# A fitted model's guesses for possibly hypothetical materials (not calculations)

Calculations on Ca₁₇Zn₇P₄Pd₁₈ (space group P3̄m1) with ML-DFT (r2SCAN) yield an ωp of 2.53 eV.